Neural-network predictions for materials that may not exist (not simulated directly):

Within ML-r2SCAN+rVV10, a-SiAlBaCaON (16.2 at.% Si, 12 at.% Al, 9.1 at.% Ba, 4.2 at.% Ca, 48 at.% O and 10.5 at.% N) (remark: a learned potential made the glass) is found to have a density ρ of 3.6 g/cm³.